{"compound": "zinc vanadium nitride Zn₂VN₃", "space_group": "No. 36", "system": "Pt(Zn)", "method": "an ML model of the study of a defect (r²SCAN, against HSE06's band edges)", "remark": "further charges may be stable", "defect formation energy (DFE) with EF at the center of the band gap, under defect-favoring growth conditions [eV]": 4.4}